Machine-learning estimates (not calculations):

[ML-r²SCAN] Rh alloyed with Li (T = 550 K): free energy of grain boundary segregation = -0.28 eV
[ML-r²SCAN] O in Au at 650 K: free energy of grain boundary segregation = -0.37 eV
[ML-r²SCAN] I in Ag at 550 K: free energy of grain boundary segregation = -0.64 eV
[ML-r²SCAN] Mo alloyed with Sn (T = 600 K): free energy of grain boundary segregation = -0.92 eV
[ML-r²SCAN] Co in Ti at 700 K: free energy of grain boundary segregation = -0.66 eV
[ML-r²SCAN] Al alloyed with Au (T = 900 K): free energy of grain boundary segregation = -0.43 eV
[ML-r²SCAN] Ru alloyed with C (T = 850 K): free energy of grain boundary segregation = -1.04 eV
[ML-r²SCAN] W alloyed with K (T = 900 K): free energy of grain boundary segregation = -2.68 eV
[ML-r²SCAN] Ag alloyed with Sn (T = 450 K): free energy of grain boundary segregation = -0.16 eV
[ML-r²SCAN] W alloyed with Hg (T = 550 K): free energy of grain boundary segregation = -1.78 eV
[ML-r²SCAN] S in Cu at 750 K: free energy of grain boundary segregation = -0.95 eV
[ML-r²SCAN] In in Cu at 900 K: free energy of grain boundary segregation = -0.54 eV